The (10-110) surface plane of Li<sub>8</sub>As<sub>2</sub>Te (space group R-3m) was studied in ML-r2SCAN meta-GGA, where its ionization energy equals 3.6 eV.

Within ML-r2SCAN meta-GGA, the (01-11) surface plane of Th<sub>2</sub>N<sub>2</sub>S (space group P-3m1) is found to have an ionization energy of 4.5 eV.

Within ML-r2SCAN meta-GGA, the (110) surface plane of calcium molybdenum oxide Ca<sub>3</sub>MoO<sub>6</sub> (space group Ia-3) is found to have an ionization energy of 4.8 eV.

The (102) surface plane of SrAg<sub>2</sub>GeS<sub>4</sub> (space group I-42m) was studied in ML-r2SCAN+rVV10, where its ionization energy equals 5.1 eV.

Within ML-r2SCAN+rVV10, the (01-12) surface of CsSbTe2 (space group R-3m) is found to have an ionization energy of 4.2 eV.

Within ML-r2SCAN meta-GGA, the (001) surface plane of BaSn(BO<sub>3</sub>)<sub>2</sub> (space group P2<sub>1</sub>2<sub>1</sub>2<sub>1</sub>) is found to have an ionization energy of 5.8 eV.

Within ML-r2SCAN meta-GGA, the (-241) surface plane of gallium tantalum oxide Ga<sub>3</sub>TaO<sub>7</sub> (space group P-1) is found to have an ionization energy of 7.5 eV.

The (0001) surface plane of lithium vanadium sulfide Li<sub>2</sub>VS<sub>2</sub> (space group P-3m1) was studied in ML-r2SCAN meta-GGA, where its ionization energy equals 2.2 eV.

Within ML-r2SCAN meta-GGA, the (101) surface of AlPO4 (space group I-4) is found to have an ionization energy of 8.4 eV.

The (0001) surface plane of SnTe<sub>2</sub> (tin ditelluride) (space group P-3m1) was studied in ML-r2SCAN meta-GGA, where its ionization energy equals 5.5 eV.

The (010) surface plane of potassium neptunium plutonium selenide K<sub>3</sub>NpPu<sub>2</sub>Se<sub>6</sub> (space group C2/m) was studied in ML-r2SCAN+rVV10, where its ionization energy equals 3.5 eV.

Within ML-r2SCAN+rVV10, the (0001) surface plane of NiSb<sub>2</sub>O<sub>6</sub> (nickel antimonate) (space group P-31m) is found to have an ionization energy of 7.2 eV.

Within ML-r2SCAN+rVV10, the (001) surface plane of Ba<sub>5</sub>Cd<sub>2</sub>As<sub>4</sub>O<sub>2</sub> (space group C2/m) is found to have an ionization energy of 2.6 eV.

The (100) surface of Mg6Cd2SeTe7 (space group C2/m) was studied in ML-r2SCAN meta-GGA, where its ionization energy equals 5.7 eV.

The (001) surface plane of Ga<sub>2</sub>SeTe (space group C2/c) was studied in ML-r2SCAN meta-GGA, where its ionization energy equals 5.3 eV.

Within ML-r2SCAN meta-GGA, the (110) surface plane of SnGeO<sub>4</sub> (space group P-42<sub>1</sub>m) is found to have an ionization energy of 7.9 eV.